Estimated by a model fitted to DFT

ML-estimated hybrid DFT (HSE06) run on ordered Hf0.5Zr0.5O2 in Pc, interstitial Mn paired with a vacant Hf site, compositionally ordered alloy finished: binding energy (positive if they attract) (v_Hf(-4) + Mn_i(+3) → v_Hf–Mn_i(-1)) = 5.08 eV
estimated hybrid DFT (HSE06) run on zinc-blende gallium(III) arsenide, Nb incorporated on the Ga sublattice paired with In incorporated on the Ga sublattice finished: binding energy (positive if they attract) (Fermi level at the valence band's top) = 0 eV
estimated hybrid DFT (HSE06) run on wurtzite zinc(II) oxide in P6_3mc, Sr incorporated on the Zn sublattice paired with Li incorporated on the Zn sublattice finished: binding energy (positive if they attract) (Li_Zn(-1) + Sr_Zn(0) → Li_Zn–Sr_Zn(-1)) = 0.1 eV
estimated hybrid DFT (HSE06) run on zinc-blende InP in F-43m, Ga on In's site next to Se on P's site finished: binding energy (positive if they attract) (between neutral defects) = -0.01 eV
ML-hybrid DFT (HSE06) run on 3C-carborundum in F-43m, Sb incorporated on the C sublattice paired with Mo incorporated on the Si sublattice (remark: shallow levels aren't counted) finished: transition level below conduction band (+3/+2) = 2 eV
ML-predicted hybrid DFT (HSE06) run on wurtzite gallium(III) nitride, Ti incorporated on the Ga sublattice paired with In incorporated on the Ga sublattice finished: binding energy (positive if they attract) (between neutral defects) = 0.05 eV
ML-predicted hybrid DFT (HSE06) run on c-boron nitride, S incorporated on the N sublattice paired with Ga incorporated on the B sublattice (remark: shallow levels aren't counted) finished: transition level above valence band (+1/0) = 4.34 eV
ML-hybrid DFT (HSE06) run on baddeleyite-type hafnium dioxide, interstitial Li paired with Ag incorporated on the Hf sublattice finished: binding energy (positive if they attract) (Ag_Hf(+1) + Li_i(+1) → Ag_Hf–Li_i(+2)) = 0.2 eV
estimated hybrid DFT (HSE06) run on monoclinic zirconium oxide in P2_1/c, Ba incorporated on the Zr sublattice paired with As incorporated on the O sublattice (remark: shallow levels aren't counted) finished: transition level above valence band (+5/+3) = 1.35 eV
ML-DFT (r2SCAN) run on CaF2 in Fm-3m, Si migration by the interstitial mechanism, fluorite-type, charge +2 finished: migration barrier = 1.44 eV
estimated hybrid DFT (HSE06) run on zinc-blende ZnSe in F-43m, Si on Zn's site next to a vacancy of Se finished: binding energy (positive if they attract) (Si_Zn(+2) + v_Se(0) → Si_Zn–v_Se(+2)) = 0.33 eV
ML-predicted hybrid DFT (HSE06) run on hafnon (hafnium orthosilicate), La incorporated on the Si sublattice paired with Cu incorporated on the Hf sublattice finished: binding energy (positive if they attract) (Cu_Hf(-1) + La_Si(-1) → Cu_Hf–La_Si(-2)) = 1.35 eV
estimated hybrid DFT (HSE06) run on monoclinic gallia, Li incorporated on the Ga sublattice paired with As incorporated on the Ga sublattice finished: binding energy (positive if they attract) (As_Ga(+2) + Li_Ga(-2) → As_Ga–Li_Ga(0)) = 1.97 eV
surrogate hybrid DFT (HSE06) run on Cu2O in Pn-3m, Si on O's site next to a vacancy of Cu finished: binding energy (positive if they attract) (Fermi level at mid-gap) = 0.84 eV
estimated hybrid DFT (HSE06) run on molybdenite (molybdenum(IV) sulfide) in P6_3/mmc, Zn incorporated on the Mo sublattice paired with Li incorporated on the Mo sublattice finished: binding energy (positive if they attract) (Li_Mo(-1) + Zn_Mo(0) → Li_Mo–Zn_Mo(-1)) = 1.38 eV
ML-estimated DFT (r2SCAN) run on anatase titania in I4_1/amd, Co_i migration, q=+2 finished: migration barrier = 0.71 eV
ML-estimated hybrid DFT (HSE06) run on sinoite (disilicon dinitride oxide), Sb incorporated on the Si sublattice paired with O on the N site finished: binding energy (positive if they attract) (O_N(+1) + Sb_Si(-1) → O_N–Sb_Si(0)) = 2.89 eV
estimated hybrid DFT (HSE06) run on diamond cubic elemental silicon in Fd-3m, interstitial Si paired with a substitutional P dopant finished: binding energy (positive if they attract) (between neutral defects) = 1.24 eV
estimated hybrid DFT (HSE06) run on indium gallium zinc oxide in P2/m, Sn incorporated on the Zn sublattice paired with Hf incorporated on the In sublattice, compositionally ordered alloy finished: binding energy (positive if they attract) (between neutral defects) = -0.18 eV
surrogate DFT (r2SCAN) run on bcc molybdenum in Im-3m, vacancy-assisted diffusion of substitutional O on Mo sites finished: migration barrier = 1.3 eV
surrogate hybrid DFT (HSE06) run on wurtzite aluminium nitride in P6_3mc, interstitial Ni paired with Fe incorporated on the Al sublattice finished: binding energy (positive if they attract) (Fe_Al(0) + Ni_i(+2) → Fe_Al–Ni_i(+2)) = 0.21 eV
surrogate hybrid DFT (HSE06) run on hexagonal lanthanum(III) oxide in P-3m1, S incorporated on the O sublattice paired with C incorporated on the La sublattice (remark: shallow levels aren't counted) finished: transition level below conduction band (-4/-5) = 0.79 eV
ML-hybrid DFT (HSE06) run on β-trisilicon tetranitride, interstitial Cr paired with Mg incorporated on the Si sublattice finished: binding energy (positive if they attract) (Mg_Si(-2) + Cr_i(+1) → Mg_Si–Cr_i(-1)) = 1.86 eV
estimated hybrid DFT (HSE06) run on α-Al2O3 in R-3c, Al on O's site next to Y on Al's site finished: binding energy (positive if they attract) (Al_O(+5) + Y_Al(0) → Al_O–Y_Al(+5)) = 1.13 eV
estimated hybrid DFT (HSE06) run on bixbyite scandium(III) oxide, interstitial Ni paired with Si incorporated on the Sc sublattice finished: binding energy (positive if they attract) (Si_Sc(-1) + Ni_i(-1) → Si_Sc–Ni_i(-2)) = 1.19 eV
ML-hybrid DFT (HSE06) run on zinc-blende gallium(III) antimonide, interstitial K paired with N incorporated on the Sb sublattice finished: binding energy (positive if they attract) (N_Sb(0) + K_i(+1) → N_Sb–K_i(+1)) = 0.08 eV
ML-estimated hybrid DFT (HSE06) run on diamond-cubic germanium in Fd-3m, interstitial Ni paired with a substitutional Mg dopant finished: binding energy (positive if they attract) (Fermi level at the conduction band's bottom) = 0.25 eV
estimated hybrid DFT (HSE06) run on rutile SnO2 in P42/mnm, Ti on Sn's site next to interstitial C finished: binding energy (positive if they attract) (Ti_Sn(0) + C_i(0) → Ti_Sn–C_i(0)) = 0.78 eV
estimated hybrid DFT (HSE06) run on ceria (CeO2) in Fm-3m, Si on Ce's site next to Ta on Ce's site (remark: shallow levels aren't counted) finished: transition level above valence band (0/-1) = 3.42 eV
ML-estimated hybrid DFT (HSE06) run on romarchite (stannous oxide), interstitial Mn paired with W incorporated on the Sn sublattice (remark: shallow levels aren't counted) finished: transition level above valence band (+2/+1) = 0.25 eV
ML-predicted DFT (r2SCAN) run on zinc-blende gallium(III) phosphide in F-43m, S_i migration, q=0 finished: migration barrier = 0.93 eV
surrogate hybrid DFT (HSE06) run on diamond (carbon), interstitial O paired with a substitutional Ga dopant (remark: shallow levels aren't counted) finished: transition level above valence band (+1/0) = 1.09 eV